# Estimates from a network trained on simulations for possibly hypothetical materials (not calculations)

ML-r2SCAN with HSE06 band edges run on Al6Zn2CdS12 in P2, Cd vacancy, in the growth that favours it most (remark: further charges may be stable) finished: E_form (E_F at midgap) = 0.9 eV
ML-r2SCAN with HSE06 band edges run on KIn6SbAs4Te2 in P-4m2, Te on In's site, in the growth that favours it most (remark: further charges may be stable) finished: E_form (E_F at midgap) = 1.8 eV
ML-r2SCAN with HSE06 band edges run on AlGaAg2S4 in I-4, Cu replacing Al (Cu_Al), growth conditions giving the lowest defect formation energy (remark: further charges may be stable) finished: E_form (E_F at midgap) = 0.5 eV
ML-r2SCAN with HSE06 band edges run on AlGa3P4 in I-42m, Fe replacing P (Fe_P), growth conditions giving the lowest defect formation energy (remark: further charges may be stable) finished: E_form (E_F at midgap) = 2.5 eV
an ML model of the study of a defect (r2SCAN+rVV10, against HSE06's band edges) run on SnCdAsP in I212121, H interstitial defect (H_i) (remark: further charges may be stable) finished: ΔE_f of the defect at midgap under optimal growth conditions for its formation = 1.1 eV
an ML model of the study of a defect (r2SCAN, against HSE06's band edges) run on MgCa2F6 in P42/mnm, Li replacing Ca (Li_Ca) (remark: further charges may be stable) finished: ΔE_f of the defect at midgap under optimal growth conditions for its formation = -1.1 eV
ML-r2SCAN with HSE06 band edges run on magnesium metasilicate in C2/c, N replacing O (N_O), growth conditions giving the lowest defect formation energy (remark: further charges may be stable) finished: E_form (E_F at midgap) = 1.5 eV
ML-r2SCAN with HSE06 band edges run on Al4CO4 in Cmc21, Si on Al's site, in the growth that favours it most (remark: further charges may be stable) finished: E_form (E_F at midgap) = 0.9 eV
ML-r2SCAN+rVV10 with HSE06 band edges run on Pb4CaSe5 in I4/m, P replacing Se (P_Se), growth conditions giving the lowest defect formation energy (remark: further charges may be stable) finished: E_form (E_F at midgap) = 0.4 eV
ML-r2SCAN with HSE06 band edges run on gadolinium monoarsenide in F-43m, S replacing As (S_As), growth conditions giving the lowest defect formation energy (remark: further charges may be stable) finished: E_form (E_F at midgap) = 0.1 eV
ML-r2SCAN+rVV10 with HSE06 band edges run on Cd2AsP in P212121, native Cd interstitial (Cd_i), growth conditions giving the lowest defect formation energy (remark: further charges may be stable) finished: E_form (E_F at midgap) = 1.6 eV
ML-r2SCAN with HSE06 band edges run on GaCd2NaS3O in P-1, Cd-site vacancy (V_Cd), growth conditions giving the lowest defect formation energy (remark: further charges may be stable) finished: E_form (E_F at midgap) = 2.5 eV
an ML model of the study of a defect (r2SCAN+rVV10, against HSE06's band edges) run on lead sulphide in Fm-3m, H interstitial defect (H_i) (remark: further charges may be stable) finished: ΔE_f of the defect at midgap under optimal growth conditions for its formation = 1.6 eV
an ML model of the study of a defect (r2SCAN, against HSE06's band edges) run on Ti2MgCaO6 in R3, H interstitial defect (H_i) (remark: further charges may be stable) finished: ΔE_f of the defect at midgap under optimal growth conditions for its formation = 0.3 eV
ML-r2SCAN+rVV10 with HSE06 band edges run on Be2Hg2MgSe5 in I-4m2, Be-site vacancy (V_Be), growth conditions giving the lowest defect formation energy (remark: further charges may be stable) finished: E_form (E_F at midgap) = 0.9 eV
ML-r2SCAN with HSE06 band edges run on Ag4HgGe2S7 in Cc, interstitial H, in the growth that favours it most (remark: further charges may be stable) finished: E_form (E_F at midgap) = 0.8 eV